amorphous 74SiO₂·26MgO; ML-HSE (remark: a learned potential made the glass); predicted gap with tail states: 5.58 eV
Mg₂In₂Te₅ (space group C2), (001) face, from the bulk band edges; ML-r²SCAN; ionization energy: 5.74 eV
Na(110) on Sc2Si2O7(110) (thortveitite structure); ML-r2SCAN+rVV10 (remark: this method failed a lab check); work of separation: 0.52 J/m²
Sc₃InSe₆ (space group P2), (121̄) face; ML-r2SCAN+rVV10; surface energy: 0.59 J/m2
AgNb2F11 (space group Ibam); ML-HSE; electronic permittivity: 2.33
rhombohedral Ge₄As₂Te₇(0001)/tetragonal SnO₂(100) heterojunction; ML-r2SCAN+rVV10 with HSE06 band edges; valence offset (film less substrate): 3.50 eV
Os₃Ni/Al₂O₃ gate stack, with 2 interfacial O atoms per nm²; ML-r²SCAN (remark: a learned potential made the glass; this method failed a lab check); effective work function: 4.88 eV
RbMnOF (space group Pna2₁), (100) face; ML-r²SCAN; surface energy: 0.46 J/m2
CaTi₂Mn₂P₆O₂₂ (space group P2₁); ML-r2SCAN+U; formation energy: -2.74 eV/atom
Ho₄Si₆Bi₂O₂₁ (space group Fdd2), (010) face; ML-r²SCAN (remark: 4f levels left out); ionization energy: 6.80 eV
amorphous Si33Zr32Al23Hf12 oxide; ML-r²SCAN (remark: a learned potential made the glass); static dielectric constant: 11.2
Ca₃PtCu (space group R3); ML-r²SCAN; predicted band gap: 0.00 eV
LaRh3 on H-terminated diamond(110); ML-r2SCAN with HSE06 band edges (remark: this method failed a lab check); electron barrier: 3.91 eV
CaFe2O4-type SrIn₂O₄(001)/cubic Ar(100) heterojunction; ML-r2SCAN+rVV10 with HSE06 band edges; valence offset (film less substrate): 4.30 eV
NaAl₇Ge (space group P4/nmm), (100) face; ML-r²SCAN; work function: 3.87 eV
amorphous 27.3Y₂O₃·48.5HfO₂·24.2Al₂O₃; ML-r2SCAN+rVV10 (remark: a learned potential made the glass); formation energy: -3.64 eV/atom
In3TaN4 (space group P63/mmc); ML-r2SCAN, quasi-harmonic to first order; mean linear thermal expansion at 300 K by r2SCAN: 8.9 10⁻⁶/K
ordered Mg₀.₁₂₅Zn₀.₈₇₅S (space group P3m1); ML-r2SCAN+rVV10 (remark: without LO-TO splitting); highest zone-center phonon frequency: 386 cm-1
LaZnInTe₃ (space group R3̄m); ML-HSE; electronic permittivity: 8.7
ScSbO₄ (space group Cmmm); ML-r2SCANh (remark: without LO-TO splitting); highest zone-center phonon frequency: 779 cm-1
HgTe/Hg0.1875Mg0.8125Te on CdTe(001); ML-HSE06+SOC (remark: this method failed a lab check); hole barrier from the first layer into the second: 0.81 eV
YCo₄Au₃O₁₂ (space group Im3̄); ML-r2SCAN+U; mean electron effective mass: 1.42 m_e
I41md NbAs(001) on I4/mmm Bi2O2Te(101), fit 3; ML-r2SCAN+rVV10 with HSE06 band edges (remark: this method failed a lab check); electron barrier: -0.56 eV
Zr₂Sn (space group Pnma); ML-r²SCAN; shear modulus: 48.2 GPa